compound  space group  functional  electron effective mass [m_e]
Cs2TcI5Cl  I4mm, tetragonal  ML-r2SCAN+rVV10  2.62
AlSnAsO4  P21/c  ML-r²SCAN  0.68
Rb3La2AcSe6  C2/m  ML-r2SCAN+rVV10  0.66
barium magnesium palladium oxide BaMgPdO3  Imm2, orthorhombic  ML-r²SCAN  0.68
scandium indium tantalum oxide ScInTaO6  C2, monoclinic  ML-r2SCAN+U  5.5
AgBiNiTeO6  Pc, monoclinic  ML-r²SCAN  1.10
LaC2BrO6  C2/c, monoclinic  ML-r²SCAN  7.0
magnesium indium chloride MgIn2Cl4  Pbam, orthorhombic  ML-r2SCAN+U+rVV10  0.54
germanium nitride (Ge3N4)  P-43m, cubic  ML-r2SCAN+rVV10, without spin-orbit coupling, over all directions  0.247
Cu2AlBO4  I-43m, cubic  ML-r²SCAN  0.55
PaFeCoO6  Pccn  ML-r2SCAN+U  3.8
LiNbSeS  P63mc, hexagonal  ML-r2SCAN+rVV10  0.61
C14H16Br2TcS2  P-1  ML-r2SCAN+rVV10  13.7
HfGeBr6  P4/n, tetragonal  ML-r2SCAN+rVV10  1.81
C7I11ClN2OS  C2, monoclinic  ML-r2SCAN+rVV10  2.67
Zn4Mn5Te3O18  R-3m, rhombohedral  ML-r2SCAN+U  0.36
Cs9Rb6Mn3SbO16  Cc, monoclinic  ML-r2SCAN+rVV10  11.5
Ag16Cu8AsP7S32  I-4, tetragonal  ML-r2SCAN+rVV10  0.34
Ge7H11MnN5O7  P-1, triclinic  ML-r2SCAN+rVV10  0.59
NaErO2  R-3m  ML-r²SCAN  0.51
CaP3NOF18  P3, trigonal  ML-r2SCAN+rVV10  28
sodium samarium oxide NaSmO2  P63/mmc, hexagonal  ML-r2SCAN, without spin-orbit coupling, over all directions  0.61
Rb3La2ScTe6  P63/m  ML-r2SCAN+rVV10  1.10
barium copper uranium selenide Ba2Cu2USe5  C2/m, monoclinic  ML-r²SCAN  5.2
cesium cobalt bromide Cs3CoBr6  P21/c, monoclinic  ML-r2SCAN+U+rVV10  21.9
cobalt scandium bromide CoSc6Br10  P-1, triclinic  ML-r2SCAN+rVV10  15.4
RaMo(AsO4)2  Imm2, orthorhombic  ML-r2SCAN+U  5.9
sodium lithium manganese bromide Na3Li3MnBr8  R-3m, rhombohedral  ML-r2SCAN+U+rVV10  2.00
indium phosphate (InPO4)  Pbcn, orthorhombic  ML-HSE06 with spin-orbit coupling where it matters, over all directions  0.41
Ca2PoICl  I-4m2, tetragonal  ML-r2SCAN+rVV10  0.52
Tl2SI2Br4  I4/m, tetragonal  ML-r2SCAN+rVV10  0.50
cesium actinium tungsten oxide CsAcW2O8  I-4, tetragonal  ML-r²SCAN  2.19